{"formula": "orthorhombic Cu-In compound Cu3In", "sg": "Cmcm", "xc": "ML-r2SCAN", "absorptive part of the interband relative permittivity at 3 eV": 11.5}
{"formula": "trigonal indium gallium phosphide In3Ga8P", "sg": "P3m1", "xc": "ML-r2SCAN", "absorptive part of the interband relative permittivity at 3 eV": 8.7}